Learned estimates of DFT results for real and hypothetical materials.

When amorphous C73B16Si11 at 2.232 g/cm³ is calculated with ML-r2SCAN+rVV10 (remark: a learned potential made the glass), the E is 224 GPa. We ran ML-r2SCAN+rVV10 on Al4Br2I2Sr in No. 12 and found that its formation enthalpy is -0.89 eV per atom. We ran ML-hybrid DFT (HSE06) on the (1 0 0) AlCaNO surface in No. 29 (from the bulk band edges) and found that its ionization energy is 4.58 eV. We ran ML-DFT (r2SCAN) on Ir3NiAlGe3 in R3 and found that its predicted band gap is 0.00 eV. When Ni3Sn4 on CdTe(110) is calculated with ML-r2SCAN with HSE06 band edges (remark: this method failed a lab check), the n-type Schottky barrier height is 0.31 eV. We ran ML-r2SCAN+rVV10 with HSE06 band edges on Ru(0001)/LaScO3(001) and found that its n-type Schottky barrier height is 2.38 eV. We ran ML-r2SCAN+rVV10 on the cesium gallium bromide CsGaBr3 in No. 2 and found that its hole effective mass is 2.95 m₀. When a-Ga0.36W0.28Ge0.27In0.09O2.06 is calculated with ML-r2SCAN with HSE06's shift (remark: a learned potential made the glass; this method failed a lab check), the predicted Tauc gap energy ET is 4.30 eV. When Fe6Ir6Ni9Pt13Rh3Y6 in No. 25 is calculated with ML-DFT (r2SCAN), the formation enthalpy is -0.52 eV per atom. We ran ML-DD-r2SCANH with spin-orbit coupling on B6Ba2Ca2Mg5N12 in No. 215 and found that its predicted band gap is 4.78 eV. When the (0001) P2Pb2Se5 surface in No. 164 is calculated with ML-RPBE, the DFT-RPBE adsorption energy E_ads of Cl is 0.79 eV. We ran ML-r2SCAN+rVV10 with HSE06 band edges on Pnma MoO3(100) on Fm-3m MgS(100) and found that its band offset VBM(film) − VBM(substrate) is -2.45 eV. We ran ML-DFT (r2SCAN) on Pt at infinite dilution in body-centered cubic Nb and found that its enthalpy of dissolution of the solute from its elemental form is -1.91 eV. We ran ML-DFT (r2SCAN) on the point defect v_Cr^0 in Ta2CrOs intermetallic in No. 225 (Cr-rich) and found that its ΔEf is 2.28 eV. We ran ML-r2SCAN+rVV10 on single-layer SnS2 supported on AuIn2(111) and found that its ideal work of separation (unrelaxed) is 0.64 J m-2. We ran ML-r2SCAN+rVV10 on Ag(001) on MoC(10−11) (tungsten carbide structure) (remark: this method failed a lab check) and found that its W_sep is 2.33 J m-2. When Se on P's site in SbPO3 in P21/c (in the growth that favours it most) is calculated with ML-r2SCAN+rVV10 with HSE06 band edges (remark: further charges may be stable), the defect formation energy at mid-gap is 2.60 eV. When Ti5Ga2Te in I4/mcm is calculated with ML-DFT (r2SCAN), the free-carrier plasma frequency is 2.16 eV. When CsBiCuF6 in C2 is calculated with ML-r2SCAN+rVV10, the hole effective mass is 24.4 m₀. When the barium magnesium indium antimonide BaMg2InSb2 in No. 74 is calculated with ML-DFT (r2SCAN), the free-carrier plasma frequency is 3.00 eV. When a film of CuScO2(11-20) on CsPbF3(100) is calculated with ML-r2SCAN+rVV10 with HSE06 band edges, the band offset VBM(film) − VBM(substrate) is 0.27 eV. When crystalline ZrAlC2 on amorphous ZrO2 is calculated with ML-DFT (r2SCAN) (remark: a learned potential made the glass; this method failed a lab check), the EWF is 3.66 eV. When the (0 1 0) O14S4W surface in No. 14 is calculated with ML-r2SCAN+rVV10, the E_surf is 0.24 J m-2. When the titanium tin oxide TiSn3O8 in No. 47 is calculated with ML-DFT (r2SCAN), the formation enthalpy is -2.22 eV per atom.